None of the values below was calculated or measured; each is a machine-learned estimate of what the named method would yield. Some random noise has been added.

We report the estimated HSE06 interstitial trapping energy for the complex formed when an extra Fe atom between lattice sites joins a cluster of four Zn substituted next to a vacancy in Si (remark: all defects neutral) as 2.4 eV.
The estimated HSE06 cumulative binding energy for a vacancy decorated with three In and one Si on adjacent substitutional sites in Ge (Fd-3m) (remark: all defects neutral) is about 3.08 eV.
According to estimated r2SCAN, the bulk-to-interface transfer energy (dopant energy at the best interface site minus that in the semiconductor) for N on the Si sublattice at the Si(001) face beneath a layer of Sn (white tin) (remark: an idealized interface) equals -1.93 eV.
With the estimated r2SCAN functional, the segregation energy (dopant energy at the best interface site minus that inside the semiconductor) for SrSi on Si(110) with Sb at a site normally held by Si at the interface (remark: an idealized interface) works out to -1.5 eV.
The predicted energy of segregation (dopant at the optimal interface site minus dopant in the semiconductor) for C substituting for Si at the SiGe(001) face beneath a layer of Eu (bcc) (remark: an idealized interface), using estimated r2SCAN, is about -1.3 eV.
Estimated work of separation (relaxed, with the impurity staying on whichever surface gives the lower energy) for Sn(100) on MoB2(10-14) (rhombohedral MoB2 structure) with a sheet density of 1.3e15 H atoms per cm² between them (remark: this method has passed no lab check, and failed one on pairs that react) (estimated r2SCAN+rVV10): 0.56 J/m2.
Density functional theory with estimated r2SCAN puts the energy of segregation (dopant at the optimal interface site minus dopant in the semiconductor) for an interface between Mg (hcp) and Si(111) containing the Ta interstitial (remark: an idealized interface) at -0.5 eV.
The segregation energy obtained with estimated r2SCAN for an interface between NiGe and Si(110) containing a single Mn interstitial (remark: an idealized interface) is about -2.5 eV.
For a single S interstitial directly beside one Fe atom in an interstitial position in silicon, estimated HSE06 gives the defect-pair binding energy (all species neutral, positive for attraction) as 1.59 eV.
